Output of a DFT surrogate for possibly hypothetical materials (not simulated directly)

At the ML-r²SCAN level, rhombohedral BaSr6O(AsO4)4 in R-3m, No. 166 shows a band gap pressure coefficient of 39 meV/GPa.
At the ML-r²SCAN level, triclinic lanthanum niobate in P-1, No. 2 shows a band gap pressure coefficient of -2 meV/GPa.
At the ML-r²SCAN level, tetragonal KNaLuNbO5 in P4/nmm, No. 129 shows a band gap pressure coefficient of 2 meV/GPa.
According to ML-r²SCAN+rVV10, LaI3 in R-3 has a band gap pressure coefficient of -183 meV/GPa.
According to ML-r²SCAN+U, tetragonal CuMgNiF6 in P42nm, No. 102 has a band gap pressure coefficient of -6 meV/GPa.
According to ML-r²SCAN, SrGeN2 in I-42d has a band gap pressure coefficient of 44 meV/GPa.
According to ML-r²SCAN+rVV10, monoclinic BaCuSnAs2F18 in C2, No. 5 has a band gap pressure coefficient of -18 meV/GPa.
According to ML-r²SCAN+rVV10, monoclinic MgSb2Te2Se2 in P21, No. 4 has a band gap pressure coefficient of -123 meV/GPa.
At the ML-r²SCAN level, triclinic Ba2Sc2(B2O5)(BO3)2 in P-1, No. 2 shows a band gap pressure coefficient of 28 meV/GPa.
At the ML-r²SCAN+U level, monoclinic Ca2Ti2Cr5FeS7O6 in P21/c, No. 14 shows a band gap pressure coefficient of -5 meV/GPa.
According to ML-r²SCAN, Ga2MoO6 in P63/mmc has a band gap pressure coefficient of 7 meV/GPa.
According to ML-r²SCAN, SrCa2V2O8 in R-3 has a band gap pressure coefficient of 11 meV/GPa.
At the ML-r²SCAN level, triclinic C16H10N4O4 in P-1, No. 2 shows a band gap pressure coefficient of -76 meV/GPa.
At the ML-r²SCAN+U level, triclinic Cd5Ni2TeP6O26 in P-1, No. 2 shows a band gap pressure coefficient of 24 meV/GPa.
According to ML-r²SCAN+rVV10, rhombohedral TlSmSe2 in R-3m, No. 166 (remark: 4f levels left out) has a band gap pressure coefficient of -119 meV/GPa.
According to ML-r²SCAN, triclinic Ba2YAuS5 in P-1, No. 2 has a band gap pressure coefficient of -3 meV/GPa.
According to ML-r²SCAN, trigonal Ca7Si7Te3As9 in P-31m, No. 162 has a band gap pressure coefficient of -56 meV/GPa.
According to ML-r²SCAN, rhombohedral ZnCdH6Cl6O2 in R3, No. 146 has a band gap pressure coefficient of 45 meV/GPa.
At the ML-r²SCAN level, trigonal PbZn4O5 in P3m1, No. 156 shows a band gap pressure coefficient of 1 meV/GPa.
At the ML-r²SCAN level, tetragonal KLiRuF6 in P4/n, No. 85 shows a band gap pressure coefficient of -5 meV/GPa.
At the ML-r²SCAN+rVV10 level, rhombohedral In7Te10 in R32, No. 155 shows a band gap pressure coefficient of -1 meV/GPa.
According to ML-r²SCAN+U, trigonal MgAs2O6 in P-31m, No. 162 has a band gap pressure coefficient of 45 meV/GPa.
At the ML-r²SCAN level, LiZn2BS4 in Pmc21 shows a band gap pressure coefficient of 35 meV/GPa.
At the ML-r²SCAN+U level, TlAgTi2V2O10 in Pna21 shows a band gap pressure coefficient of -43 meV/GPa.